Estimates, from a fitted model

Columns: ML-estimated highest phonon frequency [cm⁻¹]; ML-estimated Young's modulus [GPa]
ISb, 152 22
KErSbO₄F, 808 110
AgYO₂, 599 90
NbCu₃O₄, 774 63
Cu₅Ge₃Sb₂F₃₂, 747 37
Co₂Ga₂Se₅, 314 58
K₅IrN₆, 1400 36
SbBrO, 554 37
Ba₂SmPO₆ (C2/m), 921 150
CsYP₂O₇, 1193 64
NaGaSe2, 262 37
Mn₂SnSe₄, 225 59
Gd₂MnCoS₆, 365 90
GeNF, 897 120
MnZnF4, 518 80
InHfTe, 178 120
RbAlH₄, 1845 15
Na₂BeGeO₄, 869 120
FeAg₀.₉₈Li₀.₀₂O₂, 655 110
Mg₃O₂F₂, 581 210
As₀.₂₁Sb₁.₇₉O₃ (P2₁/c), 770 51
Y₃In₅O₁₂, 662 180
KFeH₂CO₅, 2642 57
InAg3P2, 287 69